Surrogate-model predictions

Formula  Space group  System  Functional  Remark  E_C − ε(0/-1) [eV]
4H-SiC  P63mc  Ge on Si's site next to La on Si's site  ML-HSE06  shallow levels aren't counted  2.04